At the ML-RPBE level, hexagonal Hf2SAs(10-10) (space group P6_3/mmc, No. 194) shows a hydrogen adsorption energy calculated with the RPBE functional of -0.70 eV.